Surrogate-model predictions

At the ML-DFT-HSE06 level, C on Hf's site next to S on O's site in monoclinic HfO2 (P21/c) shows a binding energy for EF at the CBM (energy released on pairing) of 2.11 eV.